Surrogate-model predictions

NdHg(111)/PdCu$_3$(111) interface; ML-r²SCAN+rVV10; work of interfacial separation 2.53 J m⁻²